Machine-learning estimates, not calculations

crystal  case  method  stabilization energy of the pair in Na_Zr(-1) + Re_Zr(+3) → Na_Zr–Re_Zr(+2) [eV]
monoclinic ZrO2  single Re atom replacing Zr and a single Na atom replacing Zr side by side  ML-estimated HSE06  0.83